{"compound": "triclinic ZnMo₂S₄", "space_group": "P1̄, no. 2", "system": "(101) facet", "method": "ML-r2SCAN", "ionization energy [eV]": 5.04}
{"compound": "monoclinic ordered CdSe₁.₅S₀.₅", "space_group": "P2₁, no. 4", "method": "ML-r2SCAN+D4", "bulk modulus K [GPa]": 56}